ML-r2SCAN predicts that boron in molybdenum at 400 K has a segregation free energy at grain boundaries (ΔF_seg) of -2.96 eV.

ML-r2SCAN gives yttrium in copper at 700 K a segregation free energy at grain boundaries (ΔF_seg) of -1.42 eV.

ML-r2SCAN gives Sr in Cu at 450 K a segregation free energy at grain boundaries (ΔF_seg) of -1.99 eV.

ML-r2SCAN gives antimony in molybdenum at 650 K a segregation free energy at grain boundaries (ΔF_seg) of -1.12 eV.

ML-r2SCAN predicts that zinc in tungsten at 400 K has a segregation free energy at grain boundaries (ΔF_seg) of -0.93 eV.

ML-r2SCAN gives Br in Al at 550 K a segregation free energy at grain boundaries (ΔF_seg) of -1.63 eV.

ML-r2SCAN predicts that arsenic in tantalum at 450 K has a segregation free energy at grain boundaries (ΔF_seg) of -1.43 eV.

ML-r2SCAN gives P in Ir at 400 K a segregation free energy at grain boundaries (ΔF_seg) of -1.80 eV.

ML-r2SCAN gives Mo in Pd at 700 K a segregation free energy at grain boundaries (ΔF_seg) of -0.17 eV.

ML-r2SCAN predicts that N in Cu at 900 K has a segregation free energy at grain boundaries (ΔF_seg) of -0.56 eV.

ML-r2SCAN predicts that antimony in molybdenum at 600 K has a segregation free energy at grain boundaries (ΔF_seg) of -1.13 eV.

ML-r2SCAN predicts that tungsten in aluminum at 550 K has a segregation free energy at grain boundaries (ΔF_seg) of -0.36 eV.

ML-r2SCAN predicts that Cl in W at 450 K has a segregation free energy at grain boundaries (ΔF_seg) of -2.81 eV.

ML-r2SCAN predicts that mercury in silver at 850 K has a segregation free energy at grain boundaries (ΔF_seg) of -0.12 eV.

ML-r2SCAN gives manganese in gold at 550 K a segregation free energy at grain boundaries (ΔF_seg) of -0.05 eV.

ML-r2SCAN gives bromine in tantalum at 850 K a segregation free energy at grain boundaries (ΔF_seg) of -1.53 eV.

ML-r2SCAN gives vanadium in palladium at 700 K a segregation free energy at grain boundaries (ΔF_seg) of -0.08 eV.

ML-r2SCAN gives hydrogen in tantalum at 550 K a segregation free energy at grain boundaries (ΔF_seg) of -0.62 eV.

ML-r2SCAN gives bismuth in ruthenium at 750 K a segregation free energy at grain boundaries (ΔF_seg) of -1.03 eV.

ML-r2SCAN gives manganese in tungsten at 500 K a segregation free energy at grain boundaries (ΔF_seg) of -0.67 eV.

ML-r2SCAN gives Ta in Au at 600 K a segregation free energy at grain boundaries (ΔF_seg) of -0.16 eV.

ML-r2SCAN predicts that magnesium in aluminum at 550 K has a segregation free energy at grain boundaries (ΔF_seg) of -0.32 eV.

ML-r2SCAN gives sodium in palladium at 650 K a segregation free energy at grain boundaries (ΔF_seg) of -0.23 eV.

ML-r2SCAN predicts that boron in nickel at 550 K has a segregation free energy at grain boundaries (ΔF_seg) of -1.63 eV.

ML-r2SCAN predicts that manganese in aluminum at 500 K has a segregation free energy at grain boundaries (ΔF_seg) of -0.10 eV.

ML-r2SCAN predicts that yttrium in ruthenium at 450 K has a segregation free energy at grain boundaries (ΔF_seg) of -1.15 eV.

ML-r2SCAN predicts that chlorine in titanium at 900 K has a segregation free energy at grain boundaries (ΔF_seg) of -0.36 eV.

ML-r2SCAN predicts that O in Ru at 800 K has a segregation free energy at grain boundaries (ΔF_seg) of -1.42 eV.

ML-r2SCAN predicts that the Ru impurity in HCP Co at T = 600 K has a segregation free energy at grain boundaries (ΔF_seg) of -0.20 eV.

ML-r2SCAN predicts that arsenic in aluminum at 550 K has a segregation free energy at grain boundaries (ΔF_seg) of -0.49 eV.

ML-r2SCAN predicts that fluorine in nickel at 850 K has a segregation free energy at grain boundaries (ΔF_seg) of -1.41 eV.

ML-r2SCAN gives Mo in Al at 900 K a segregation free energy at grain boundaries (ΔF_seg) of -0.33 eV.